* orthorhombic perovskite YScO$_{3}$(110) with a TiO$_{2}$(112) (I4$_{1}$/amd) overlayer: ML-r2SCAN+rVV10 with HSE06 band edges CBO (TiO$_{2}$ − YScO$_{3}$) -3.03 eV
* Pmmn CrSBr(001) on P21/c TaON(100), fit 2: ML-r2SCAN+rVV10 with HSE06 band edges CBO (CrSBr − TaON) -0.64 eV
* B1 KF(100) with an orthorhombic LiC(011) overlayer: ML-r2SCAN+rVV10 with HSE06 band edges CBO (LiC − KF) -1.11 eV
* orthorhombic KO(111) with a t-ZrO$_{2}$(100) overlayer: ML-r2SCAN+rVV10 with HSE06 band edges CBO (ZrO$_{2}$ − KO) -0.64 eV
* orthorhombic MgGeN$_{2}$(100) with a cubic SrF$_{2}$(110) overlayer: ML-r2SCAN+rVV10 with HSE06 band edges CBO (SrF$_{2}$ − MgGeN$_{2}$) 0.82 eV
* half-Heusler ThNiSn(110) with an orthorhombic MoO$_{3}$(100) overlayer: ML-r2SCAN+rVV10 with HSE06 band edges CBO (MoO$_{3}$ − ThNiSn) 0.34 eV
* trigonal SiO$_{2}$(10-10) with a tetragonal K$_{2}$PdCl$_{4}$(201) overlayer, coincidence cell 3: ML-r2SCAN+rVV10 with HSE06 band edges CBO (K$_{2}$PdCl$_{4}$ − SiO$_{2}$) -2.49 eV
* tetragonal ZnSiAs$_{2}$(101) with a rhombohedral NaHoS$_{2}$(10-14) overlayer: ML-r2SCAN+rVV10 with HSE06 band edges (remark: 4f levels left out) CBO (NaHoS$_{2}$ − ZnSiAs$_{2}$) -0.05 eV